| formula | space group | theory | refractive index |
|---|---|---|---|
| Na2MnF6 | P-3m1 | ML-r2SCAN+U and HSE06 | 1.497 |
| BiScSe3 | R3m | ML-HSE06 | 3.23 |
| AsYSe3 | P21/m | ML-r2SCAN and r2SCAN+rVV10 | 3.03 |
| silicon ditelluride | P2_1/c | ML-r2SCAN and r2SCAN+rVV10 | 2.78 |
| cesium chloride | Pm-3m | ML-r2SCAN and r2SCAN+rVV10 | 1.661 |
| NaCaAs | P-62m | ML-r2SCAN and r2SCAN+rVV10 | 2.72 |
| Ba6Zn2CdSb3As3 | C2/m | ML-r2SCAN and r2SCAN+rVV10 | 3.26 |
| Zr3GeO8 | I-42m | ML-r2SCAN, of the electrons alone, at long wavelengths | 2.19 |
| CdGaPO | R3m | ML-r2SCANh, of the electrons alone, at long wavelengths | 2.56 |
| Rb4CrFe2Se10 | P2 | ML-HSE06 | 2.49 |
| Cs3CdHg2Br9 | Cmme | ML-HSE06 | 1.93 |
| AlMoO2(OH)2 | P2_1 | ML-HSE06, on the structure from r2SCAN+U, of the electrons alone, at long wavelengths | 1.98 |